compound & functional & VBO (film relative to the substrate) [eV] \\
\hline
cubic TiPtSn (110)/kesterite-type Cu$_2$ZnSnS$_4$ (100) & ML-r2SCAN+rVV10 with HSE06 band edges & 0.36 \\
hexagonal CdSe (11$\bar{2}$0)/β-TeO$_3$ (11$\bar{2}$0) & ML-r2SCAN+rVV10 with HSE06 band edges & 2.58 \\
P4/nmm BiOCl(001) on Cmcm Sr3Sn2O7(100), fit 2 & ML-r2SCAN+rVV10 with HSE06 band edges & -2.46 \\
cubic K$_2$SnCl$_6$ (100)/tetragonal Cu$_2$ZnGeSe$_4$ (101) & ML-r2SCAN+rVV10 with HSE06 band edges & -2.36 \\